AlTaO₄ (aluminum tantalum oxide) (space group C2/m), Mg_Al by an ML model of the study of a defect (r2SCAN, against HSE06's band edges) (remark: further charges may be stable) => E_form (mid-gap Fermi level, growth conditions favoring the defect) 0.62 eV
AuAs₂Sb₂ (space group Pbam) by ML-r2SCAN+rVV10 => ωp 5.84 eV
monolayer HfSe2 on VN(100) by ML-r2SCAN+rVV10 with HSE06 band edges (remark: this method failed a lab check) => Schottky barrier to the conduction band 0.20 eV
N in the Al matrix (T = 450 K) by ML-r2SCAN => grain boundary segregation free energy -0.39 eV
Cs₂CaTe₂ (cesium calcium telluride) (space group Ibam), (010) slab by ML-r2SCAN+rVV10 => ionization potential (IP) 3.93 eV
Li₂V₁₀Cr₂Si₂BRu₁₀ (space group P3m1) by ML-r2SCAN => formation energy -0.39 eV atom⁻¹
NiFeGeO₄ (space group Imma) by ML-r2SCAN+U => shear modulus 79 GPa
Ca₂Pd₁₂Cd₂ClN (space group P4̄m2) by ML-r2SCAN => shear modulus 37.1 GPa
VNiRhGa (space group I-4m2) by ML-r2SCAN => ωp 2.38 eV
BeTe(110) (F4̄3m) on top of ZnO(101̄0) (P6₃mc) by ML-r2SCAN+rVV10 with HSE06 band edges => valence band discontinuity ΔEv (positive if higher in BeTe) 2.18 eV
amorphous Si95Zn5 oxynitride with 39% N by ML-r2SCAN+rVV10 (remark: a learned potential made the glass) => Young's modulus of elasticity 133 GPa
TaC(100) (Fm3̄m)/ScAl₃N₄(010) (Cm) [wurtzite (11-20)] by ML-r2SCAN+rVV10 with HSE06 band edges (remark: this method failed a lab check) => Schottky barrier to the conduction band 2.16 eV
Hf/Cd₂SeTe(001) interface by ML-r2SCAN => interfacial energy γ -0.34 J/m²
Tm₄CrInS₄O₄ (space group R3m) by ML-HSE06 => clamped-ion dielectric permittivity ε(∞) 6.28
phosphorene monolayer contacted by Rh(111) by ML-r2SCAN+rVV10 with HSE06 band edges (remark: this method failed a lab check) => Schottky barrier to the conduction band 0.48 eV
Zn2SnO4 (space group Imma), (101) surface, from the bulk band edges by ML-HSE06 => ionization potential (IP) 5.89 eV
MgGeAsP (space group Cc), Ge on Mg's site by ML-r2SCAN with HSE06 band edges (remark: further charges may be stable) => donor level (+1/0) above Ev 1.18 eV
crystalline Ti3WN4 on amorphous Al2O3 with 7 O/nm² between them by ML-r2SCAN (remark: a learned potential made the glass) => unrelaxed work of separation 3.84 J/m²
RhCrO3 (space group P-1) by ML-r2SCAN+U => predicted E_gap 1.44 eV
(101̄2)-oriented intermetallic BaCaGa₂Al₂ surface (space group P3̄m1) by ML-RPBE => RPBE adsorption energy of H -0.36 eV
MoS₂(0001) (P6₃/mmc)/LiOH(001) (P4/nmm) stack by ML-r2SCAN+rVV10 (remark: this method failed a lab check) => work of separation 0.25 J/m²
Ra3HgNb2O9 (space group P-3m1), interstitial H by ML-HSE06 (remark: further charges may be stable) => acceptor level (0/-1) above Ev 3.48 eV
LaTe (lanthanum telluride) (space group P6₃/mmc), (0001) slab by an ML model of the study of adsorption in HSE06 (starting from r2SCAN's structures) => H adsorption energy (HSE06) -1.05 eV
Eu/CdSe(101̄0) interface by ML-r2SCAN => interfacial energy γ -4.42 J/m²
Mn₂O₃(OH) (space group Pm) by ML-r2SCAN+U (remark: without LO-TO splitting) => highest optical phonon frequency at Γ 2864 1/cm
intermetallic PuAu₂ (space group P3̄m1) by ML-r2SCAN+rVV10 => shear modulus 26.7 GPa
Fr₂PdBr₆ (francium palladium bromide) (space group Fm3̄m) by ML-r2SCAN+rVV10 => isotopically pure average lattice thermal conductivity at 300 K (r2SCAN, BTE) 0.63 W/mK
R-3m LaCuO2(11-20) on I4/mmm Ba2ZrO4(001) by ML-r2SCAN+rVV10 with HSE06 band edges => valence band discontinuity ΔEv (positive if higher in LaCuO₂) 0.76 eV
CaCd₂TeO₆ (space group R3), 300 K by ML-r2SCAN => isotopically pure κph 3.7 W/mK
La₄P₂O₉ (space group P2₁/c), neutral V_La, La-rich by ML-r2SCAN => E_f 7.24 eV
KLaSiO4 (space group Pnma), (001) surface, from the bulk band edges by ML-HSE06 => ionization potential (IP) 5.72 eV
Mg₂Ti₅C₃ (magnesium titanium carbide) (space group R3̄m), (0001) slab by ML-r2SCAN => ΔE_ads(OH) at the r²SCAN level -3.03 eV